Machine-learning estimates, not calculations

- I4/mmm VNi3(001) on Fm-3m Co2FeSi(100): surrogate r²SCAN+rVV10 work of separation 5.2 J/m^2